Approximate values: calculated results with some random noise added.

[approximate hybrid DFT (HSE06)] The segregation energy (from the interior of Si) for H as an interstitial at the interface of Si on Si0.75Ge0.25(001) (1.66×10¹⁴ per cm²) (remark: the alloy is an ordered stand-in) is about -0.05 eV.
The approximate r2SCAN (VASP, unrelaxed, k points: 2, spin: False) result for the shift of the electron barrier of B for Si in plane 1 (site 3, with 3 Co and 2 Si as neighbours) at a contact of amorphous Co0.50Si0.50 on Si, sample 4 is 0.26 eV.
With exchange and correlation described by approximate DFT (r2SCAN), the binding energy (positive if they attract) (N_Si(0) + v_Si(-1) → N_Si–v_Si(-1)) for the N_Si–v_Si complex in diamond cubic silicon (Fd-3m, cubic) is about 2.51 eV.
This section concerns migration of the Co_Cu–v_Cu pair in fcc copper (Fm-3m, cubic), whose vacancy formation energy in approximate DFT (r2SCAN) is about 1.05 eV.
Using approximate PBE0, we find that the binding energy (positive if they attract) (La_Zr(-1) + W_Hf(+2) → La_Zr–W_Hf(+1)) for La on Zr's site next to W on Hf's site in HfZrO4 (Pc, an ordered alloy) is 0.81 eV.
If you need the segregation energy (from the interior of In0.5Ga0.5P) for an interstitial hydrogen atom at the interface of In0.5Al0.5P grown on (001)-oriented In0.5Ga0.5P (1.55×10¹⁴ cm⁻²), approximate DFT (r2SCAN) gives 0.01 eV.
Approximate DFT (r2SCAN) predicts the migration barrier (in all three dimensions) for Sn interstitial migration in fluorite-type calcium fluoride (Fm-3m, cubic, neutral charge state) (remark: r2SCAN's barrier changed by -0.34 eV from the smaller supercell to the larger, so it may not be converged in the cell's size) to be 0.93 eV.
With exchange and correlation described by approximate r2SCAN+rVV10 with HSE06 band edges, the electron barrier from the lower sheet into the upper for a vertical InOCl/SiH heterostructure of monolayers is -1.6 eV.
